Estimates for ideal, clean interfaces

{"formula": "dititanium oxide (01-11) on top of tin (100)", "xc": "ML-r2SCAN+rVV10", "work of separation [J/m²]": 2.12}